Properties predicted by machine learning for known or invented materials (not calculations)

amorphous Ge15Ga14Si5Se66 / an ML model of a learned potential / dens.: 4.09 g/cm³
Li3V on amorphous SiO2 / ML-DFT (r2SCAN) (remark: a learned potential made the glass; this method failed a lab check) / eWF: 3.12 eV
interface between AuAl₂ and Si (110) / ML-r2SCAN with HSE06 band edges (remark: this method failed a lab check) / electron barrier height: 0.70 eV
Mg₂ZrIn₃ (space group Cmmm), (100) surface / ML-DFT (PBEsol) / work function Φ: 4.03 eV
glassy O₅₃Si₄₇ (ρ = 2.208 g/cm³) / ML-r2SCAN+rVV10 (remark: a learned potential made the glass) / E_form: -1.91 eV atom⁻¹
NaSrBiSe₃ (space group C2/m) / ML-DFT (r2SCAN) / electron effective mass: 0.30 mₑ
glassy Al₂O₃-TiO₂-SiO₂ (29.2 mol% TiO₂ and 24.8 mol% SiO₂, balance Al₂O₃) / ML-r2SCAN+rVV10 (remark: a learned potential made the glass) / Young's modulus of elasticity: 131 GPa
Ta2VS3 (space group C2/m), (131) surface / ML-DFT (r2SCAN) / work function Φ: 3.88 eV
AlPSb (Sb content 31.25%)/InAlAs (In content 12.5%) heterostructure on GaAs(110) / ML-HSE06 + SOC (remark: this method failed a lab check) / valence band offset ΔE_v (positive if lower in In₀.₁₂₅Al₀.₈₇₅As): 0.23 eV
amorphous Ge8Te65S27 / ML-r2SCAN with HSE06's shift (remark: a learned potential made the glass; this method failed a lab check) / predicted optical band gap E_g from the Tauc plot: 0.65 eV
cubic TaN (100)/hexagonal BaAgSb (101̄0) interface, fit 2 / ML-r2SCAN+rVV10 with HSE06 band edges (remark: this method failed a lab check) / electron barrier height: 0.36 eV
Y6ScMg22 (space group R3m) / ML-DFT (r2SCAN) / predicted band gap E_g: 0.00 eV
film of α-SrTa₂O₆ (101) on cubic LaAlO₃ (110) / ML-r2SCAN+rVV10 with HSE06 band edges / valence band offset ΔE_v (positive if lower in LaAlO₃): -0.35 eV
MnMoF6 (space group Fm-3m), (110) surface, from the bulk band edges / ML-r2SCAN+U / ionization energy: 7.11 eV
calcium cyanamide (space group R3̄m), Ca-site Dy, in the growth regime where the defect forms most readily / ML-r2SCAN with HSE06 band edges (remark: further charges may be stable) / ΔH_f (E_F = E_VBM + E_g/2): 0.20 eV
SrSn₀.₂₅Ti₀.₇₅O₃/KTaO₃ heterostructure on KTa₀.₅Nb₀.₅O₃(001) / an ML model of a dielectric-dependent hybrid + SOC (remark: this method failed a lab check) / conduction band offset ΔE_c (positive if lower in SrSn₀.₂₅Ti₀.₇₅O₃): -0.11 eV